Estimated by a model fitted to DFT

ML-estimated r²SCAN+rVV10 run on SrO(100) covered by Ca4Sb2O(001) finished: work of separation = 0.55 J/m^2
ML-estimated r²SCAN+rVV10 run on trigonal GeO2(10-10) covered by CoGe2(201) (remark: this method failed a lab check: work of separation) finished: work of separation = 2 J/m^2
ML-estimated r²SCAN+rVV10 run on SrTl(110) covered by TaO2(100) finished: work of separation = 0.94 J/m^2
ML-estimated r²SCAN+rVV10 run on RbTmO2(10-14) covered by Sb(0001) (remark: this method failed a lab check: work of separation) finished: work of separation = 0.33 J/m^2